A fitted model's guesses for known or invented materials (not calculations):

Calculations on Co3Hg4BiO8 [C2/c, no. 15] with ML-DFT (r2SCAN) (remark: without LO-TO splitting) yield a top zone-centre optical mode of 634 cm⁻¹.
With ML-DFT (r2SCAN), we obtain for Na8V3AsH4O12 [P-1, no. 2] (remark: without LO-TO splitting) a top zone-centre optical mode of 3024 cm⁻¹.